Estimated by a model fitted to DFT

surrogate r2SCAN+rVV10 predicts that I4/mmm MoSi2(101) on R-3m RbTbSe2(10-11) (remark: this method failed a lab check: work of separation) has a work of separation of 0.7 J m-2. surrogate r2SCAN+rVV10 predicts that Cr₃C(001) on Cs₂GeF₆(111) (remark: this method failed a lab check: work of separation) has a work of separation of 0.6 J m-2. surrogate r2SCAN+rVV10 predicts that ZrSi(010) on MgIn₂S₄(100) (remark: this method failed a lab check: work of separation) has a work of separation of 1.1 J m-2. surrogate r2SCAN+rVV10 gives RuAl(110) on Ba₂Bi₂O₅(011) (remark: this method failed a lab check: work of separation) a work of separation of 1.4 J m-2.